Estimated by a model fitted to DFT

Within estimated r2SCAN+rVV10, cubic BaSnO₃(100) covered by tetragonal Ta₂B(211) (remark: this method failed a lab check: work of separation) is found to have an ideal work of separation of 3 J m-2.
Within estimated r2SCAN+rVV10, tetragonal SrHBr(001) covered by body-centered cubic Ag₃PO₄(100) is found to have an ideal work of separation of 0.8 J m-2.